# ML estimates for known or invented materials (not calculations)

Compound	Symmetry	Theory	Optical refractive index
Ra2Zn2SbAsO	C2	ML-DFT (r2SCAN)	3.05
C5H11N2O5P	P-1	ML-r2SCAN+rVV10 and HSE06	1.592